Ta$_{2}$IrV (F-43m), neutral tantalum vacancy defect
functional: ML-DFT-r2SCAN
change of the net moment by a vacancy: 0.005 μB

La2BIrO6 (P21/c), neutral O vacancy
functional: ML-DFT-r2SCAN
change of the net moment by a vacancy: 0.005 μB

CsAu$_{2}$Sn$_{2}$ (P2$_{1}$/m), neutral tin vacancy defect
functional: ML-r2SCAN+rVV10
change of the net moment by a vacancy: -0.001 μB

InSiTe$_{3}$ (R-3), neutral tellurium vacancy defect
functional: ML-r2SCAN+rVV10
change of the net moment by a vacancy: 0.002 μB

Tl2Te3 (Cc), neutral Tl vacancy
functional: ML-r2SCAN+rVV10
change of the net moment by a vacancy: -0.002 μB

Ba$_{4}$Sr$_{12}$InAsS$_{16}$ (P-1), neutral sulfur vacancy defect
functional: ML-r2SCAN+rVV10
change of the net moment by a vacancy: 0.004 μB

ZrIn (Pm-3m), neutral zirconium vacancy defect
functional: ML-DFT-r2SCAN
change of the net moment by a vacancy: 0.006 μB

FeOB (Cmcm), neutral oxygen vacancy defect
functional: ML-DFT-r2SCAN
change of the net moment by a vacancy: 0.016 μB